| Formula | Method | Remark | Formation energy [eV per atom] |
|---|---|---|---|
| amorphous Si71Ti29 oxynitride with 19% N | ML-r2SCAN meta-GGA | a learned potential made the glass | -2.53 |